Machine-learning estimates, not calculations

1. cubic LaMg(111) with an orthorhombic Cu3Al(001) overlayer: estimated r2SCAN+rVV10 work of separation per unit area 2.48 J/m²